Surrogate-model predictions

wurtzite ZnO, complex of Ge on the Zn sublattice and a single Zn vacancy at nearest-neighbour separation; ML-HSE06; pair binding energy (Ge_Zn(+2) + v_Zn(0) → Ge_Zn–v_Zn(+2)) 0.81 eV
zircon (ZrSiO4), C_i interstitial beside Y substituting for Zr; ML-HSE06; binding energy associated with Y_Zr(-1) + C_i(+4) → Y_Zr–C_i(+3) 1.84 eV
silicon, Bi substituting for Si paired with a Cr interstitial; surrogate HSE06; binding energy (positive if they attract) (Bi_Si(+1) + Cr_i(+1) → Bi_Si–Cr_i(+2)) -0.31 eV
alpha-Al2O3 (space group R-3c), nearest-neighbor pair of P replacing an O atom and P replacing an O atom; surrogate HSE06; binding energy for all-neutral constituents 2.22 eV
4H-SiC (space group P63mc), Zn in place of one C atom beside substitutional Cl on the C sublattice; ML-predicted HSE06; binding energy (positive if they attract) (Fermi level at the valence band's top) -0.1 eV
diamond (C), nearest-neighbour pair of Zn substituting for C and an interstitial C atom; surrogate HSE06; pair binding energy (Zn_C(0) + C_i(0) → Zn_C–C_i(0)) 4.73 eV
rutile TiO2, first-neighbour pair formed by Zn on the Ti sublattice and Y on the Ti sublattice; surrogate HSE06; fixed-charge binding energy (q = +1) 0.6 eV
wurtzite GaN, hafnium on the gallium site paired with tin replacing a gallium atom; ML-HSE06; binding energy of the complex formed via Hf_Ga(+1) + Sn_Ga(+1) + 2 e⁻ → Hf_Ga–Sn_Ga(0) -0.31 eV
zircon-type HfSiO4, vacancy left by a missing O atom as a nearest neighbour of substitutional K on the Hf site; ML-HSE06; binding energy at E_F = mid-gap 3.02 eV
rutile SnO2, sulfur on the oxygen site beside rhenium at a tin site; ML-predicted HSE06; binding energy (positive if they attract) (Fermi level at the conduction band's bottom) 0.23 eV
β-Si3N4, complex of aluminum in place of one silicon atom and sulfur substituting for nitrogen; ML-HSE06; binding energy (positive if they attract) (Al_Si(-1) + S_N(+1) → Al_Si–S_N(0)) 0.86 eV
bixbyite In2O3 (space group Ia-3), substitutional Nb on the In site in the first coordination shell of a single C atom replacing In; ML-HSE06; association energy for C_In(+1) + Nb_In(+2) → C_In–Nb_In(+3) 0.26 eV